1. NaSbTeO6 (P-31c, trigonal): ML-DFT-r2SCAN electron band mass 0.5 m_0
2. Ti4Mn2Sb (Fd-3m, cubic), Mn_Ti + Ti_Mn antisite pair, charge: 0: ML-DFT-r2SCAN formation energy of a close antisite pair 0.4 eV
3. SrAu2SiSe4 (C2221, orthorhombic): ML-DD-RSH-CAM with spin-orbit coupling estimated electronic band gap 1.7 eV
4. glassy AlSiHfOxNy (Al:Si:Hf = 50:46:4, O:N = 50:50): ML-r2SCAN+rVV10 (remark: a learned potential made the glass) elastic modulus 183 GPa
5. NaIn4GaGe5O18 (P2/m): ML-DFT-r2SCAN E_form -1.9 eV/atom
6. (011) CsAuS5 surface (Ibam, orthorhombic), from the bulk band edges: ML-DFT-HSE06 ionization potential (IP) 5.5 eV
7. Co host with Zr solute at T = 500 K: ML-DFT-r2SCAN free energy change per solute atom on segregation from the bulk to grain boundaries -1.0 eV
8. (0001) LiYMgF6 surface (P312, trigonal): ML-DFT-r2SCAN E_surf 0.7 J/m2